Crystal	Symmetry	Theory	dip reflectance [%]
Mg-Cu-In compound Mg2Cu2In	Cmmm	ML-r2SCAN	67
cerium thorium beryllium germanide (CeThBe4Ge4)	P6mm	ML-r2SCAN	45
Sr4MoRu2O10	Amm2	ML-r2SCAN	16
zirconium copper silicide (Zr4CuSi)	P4/mmm	ML-r2SCAN	49
MgAl3In5NiPd6	I4/mmm	ML-r2SCAN	48
Ba2Al4MoPd2Rh2	Cmcm	ML-r2SCAN	46
Sc-Cu-Al compound Sc5Cu4Al	P4/mmm	ML-r2SCAN	37
Cu-Au-Ga compound CuAu4Ga5	P4/mmm	ML-r2SCAN	74
Cu-Au-Sn compound CuAuSn	P4/nmm	ML-r2SCAN	66
Nb2Li2Au	Cmcm	ML-r2SCAN	52
vanadium silver sulfide (V9Ag2S18)	R-3m	ML-r2SCAN	29
Mo6Si2As	P-62m	ML-r2SCAN	50
strontium lanthanum manganese antimonide (SrLaMn2Sb2)	P-3m1	ML-r²SCAN+rVV10	35
Te8Mn2Zn	C2/m	ML-r2SCAN	47
Ge2RhAu3	Pmm2	ML-r2SCAN	53
Sc-Ir-Sn compound ScIr2Sn2	Pmmn	ML-r²SCAN+rVV10	40
Y5Ru2Au	P4/nmm	ML-r2SCAN	49
Sr-Au-Zn-Al compound Sr2Au4Zn3Al	P-4m2	ML-r2SCAN	71
zinc manganese nitride (ZnMn10N8)	C2/m	ML-r2SCAN	40
CaSc(YO3)2	R-3	ML-r2SCAN	3
yttrium cadmium carbide (Y4Cd2C)	I4/mmm	ML-r2SCAN	43
Ba-Mg-Au compound Ba4Mg3Au	P4/mmm	ML-r2SCAN	42
Sc-Ni-Zn-Ga compound Sc2Ni4ZnGa3	P-4m2	ML-r2SCAN	47
V5Ir2	C2/m	ML-r2SCAN	57